Predictions of a model fitted to DFT (not simulated directly).

ML-r²SCAN gives monoclinic ThHfO₄ in P2/c, No. 13 an average lattice thermal conductivity κ_L at 300 K without isotope scattering (Boltzmann transport equation, r2SCAN) of 7.8 W m-1 K-1.
ML-r²SCAN gives orthorhombic LiMgVO₄ in Cmcm, No. 63 an electronic part of the relative permittivity at the r²SCAN level of 3.48.
ML-r²SCAN+rVV10 with HSE06 band edges gives Be (0001) deposited on Ge₃N₄ (10-10) (remark: this method failed a lab check) an n-type barrier height of 1.60 eV.
ML-r²SCAN predicts that monoclinic NaPuO(AsO₄) in C2/c, No. 15 has a formation enthalpy of -2.35 eV per atom.
ML-r²SCAN predicts that Nb₃Os on a Ge (111) substrate has a γ_int of 0.66 J/m^2.
ML-r²SCAN gives the (10-12) surface of Ti12MnNiGe2 in P-3m1 a γ_surf of 1.96 J/m^2.
ML-r²SCAN gives monoclinic BaAl₅Ag₁₀Au₂ in C2/m, No. 12 a free-carrier plasma frequency of 4.65 eV.
ML-r²SCAN gives cubic LaInAuZn in F-43m, No. 216 a G of 18.8 GPa.
ML-r²SCAN with HSE06's shift predicts that a-TaBOx (Ta:B = 71:29) (remark: a learned potential made the glass; this method failed a lab check) has a predicted optical band gap (Tauc) of 4.79 eV.
ML-r²SCAN gives orthorhombic BaRh₂Ge₄S₆ in Pbca, No. 61 a formation enthalpy of -0.89 eV per atom.
ML-r²SCAN gives a (213) slab of tetragonal SrAlGaSiN₄ in I-4, No. 82 an ionisation energy of 4.08 eV.
ML-r²SCAN predicts that tetragonal Y₅Ag₂In in I4/mcm, No. 140 has a G of 20.4 GPa.